Estimates, from a fitted model

Columns: ML-estimated formation enthalpy [eV/atom]; ML-estimated Debye temperature [K]; ML-estimated volume per atom [Å³]; ML-estimated highest Raman-active frequency [cm^-1]
cubic ReRb2Br6 (Fm-3m, No. 225): -1.23 120 32.5 240
NI3: 0.35 100 36.8 790
TaAsBr10: -0.68 110 32.9 330
Cs2PdBr4: -1.44 110 41.8 240
CuGeHg2F8: -1.95 230 14.24 600
Sc2SiF2: -2.70 510 15.66 440
AuCu3Se2: -0.16 180 17.57 240
Pd4Al3Cs5Cl22: -1.62 150 30.1 460